These calculated values have been blurred a little, so none is exact

{"compound": "HfSiO4", "space_group": "I41/amd", "system": "+2 state of Ru_int, zircon-type", "method": "approximate r2SCAN", "remark": "At the highest saddle the closed shell isn't the lowest electronic state; If the spin changes on the way, to 2 unpaired electrons, the barrier in r2SCAN could be as low as 1.84 eV; If the spin changes on the way, to 2 unpaired electrons, the barrier in HSE06 could be as low as 1.96 eV", "energy barrier for diffusion (excluding formation) (along [0 0 1]) [eV]": 2.66}
{"compound": "crystalline InGaZnO4, with Ga and Zn ordered in rows", "system": "Sn atom occupying an In site paired with a missing Zn atom", "method": "approximate HSE06", "remark": "the host may rearrange around Sn_In–v_Zn(+1); Sn_In–v_Zn can rearrange into a lower defect", "+1/-1 level, VBM-referenced [eV]": 0.61}
{"compound": "zinc-blende InP", "system": "vacancy on the indium site beside nitrogen on the phosphorus site", "method": "approximate HSE06", "remark": "N_P–v_In can rearrange into a lower defect; v_In can rearrange into a lower defect", "binding energy of the -3 complex [eV]": -0.02}
{"compound": "GeO2", "system": "Sb atom at an interstitial site with charge +3, α-quartz", "method": "approximate HSE06", "rate-limiting migration barrier (along [0 0 1]) [eV]": 0.99}